Approximate values from a learned model for real and hypothetical materials (not first-principles results):

When the (110) surface of Al8Ge in I4/mmm is calculated with an ML model of the study of adsorption in HSE06+D4 (starting from r²SCAN+rVV10's structures), the adsorption energy of sulfur from HSE06 with the D4 dispersion correction is -1.68 eV. When Na2Co(SeO4)2 (010) in P-1, No. 2 is calculated with an ML model of the study of adsorption in HSE06 (starting from r²SCAN's structures), the F adsorption energy (HSE06) is 1.50 eV. We ran ML-RPBE on La3AlAs4 (100) in P-43m, No. 215 and found that its RPBE-calculated sulfur adsorption energy ΔE_S* is -1.14 eV. We ran an ML model of the study of adsorption in HSE06 (starting from r²SCAN's structures) on Bi6Cu7 (10-12) in P63/mmc, No. 194 and found that its H adsorption energy (HSE06) is 0.09 eV.